Q: What does ML-HSE06 give for SnCd2TiRb4F14 (space group P21/c, #14)?
A: The predicted electronic band gap is 4.0 eV.

Task: estimate the ML-r²SCAN result for MoHfDy5Ra5(010) surface (space group C2/m, #12).
Answer: surface energy per unit area 0.4 J m-2

Q: What does ML-r²SCAN+rVV10 give for Sn3Te4H2O9 (space group P212121, #19)?
A: The formation energy from the elements is -1.1 eV atom⁻¹.

Task: estimate the ML-r²SCAN result for crystalline Ta3Ni on an a-HfO2 substrate (remark: a learned potential made the glass; this method failed a lab check).
Answer: effective gate work function φm,eff 3.8 eV